# Estimates from a network trained on simulations for real and hypothetical materials (not calculations)

| formula | symmetry | case | method | remark | result |
|---|---|---|---|---|---|
| gold containing dissolved osmium at 800 kelvin | - | - | ML-r2SCAN meta-GGA | - | Gibbs energy of GB segregation -0.10 eV |
| omega-Ti | - | dilute-limit Zr incorporation | ML-r2SCAN meta-GGA | - | impurity solution energy relative to its pure element 0.29 eV |
| amorphous Ge33As13Te40Se14 | - | - | ML-r2SCAN with HSE06's shift | a learned potential made the glass; this method failed a lab check | predicted optical band gap (Tauc) 0.64 eV |
| Fe(110) on top of Mo₅Si₃(101) | - | - | ML-r2SCAN+rVV10 | this method failed a lab check | work of separation W_sep 4.46 J/m^2 |
| HfTaCo8Ir2 | R-3m | - | ML-r2SCAN meta-GGA | - | shear modulus μ 91 GPa |
| CoPt3 | Pm-3m | Co and Pt on each other's sites, charge: 0 | ML-r2SCAN meta-GGA | - | energy required to interchange two atoms on nearby lattice sites 0.57 eV |
| C₁₀H₄O₂S₂ | P2₁/c | - | ML-HSE06 hybrid DFT | - | high-frequency relative permittivity 3.68 |
| Ba10(PO4)6S | P-3 | - | ML-r2SCAN meta-GGA | - | predicted E_gap 3.70 eV |
| NbB(001) on Y₆WO₁₂(01-12) | - | - | ML-r2SCAN+rVV10 with HSE06 band edges | this method failed a lab check | φ_Bn 0.58 eV |
| Ca₂ZrZn₂B₆O₁₅ | P-1 | - | ML-r2SCAN meta-GGA | - | isotopically pure average lattice thermal conductivity at 300 K (r2SCAN, BTE) 3.10 W m-1 K-1 |
| Mg₈Al₃Zn₂B₂₂Rh₅ | Cm | - | ML-r2SCAN meta-GGA | - | intraband plasma frequency 2.71 eV |
| Na₄Rh₂Hg₄F | P4/mnc | - | ML-r2SCAN+rVV10 | - | ΔE_f -0.48 eV atom⁻¹ |